# Values estimated by a neural network for known or invented materials (not first-principles results)

[ML-DFT-r2SCAN] CuRh₅ in Cmmm, no. 65: maximum plasma frequency = 5.73 eV
[ML-DFT-r2SCAN] LaMgAu2Ga2 in C2/m: maximum plasma frequency = 5.02 eV
[ML-DFT-r2SCAN] AgHf₈Zn₃ in P4/mmm, no. 123: maximum plasma frequency = 3.75 eV
[ML-DFT-r2SCAN] In5NbRu6 in Immm: maximum plasma frequency = 4.39 eV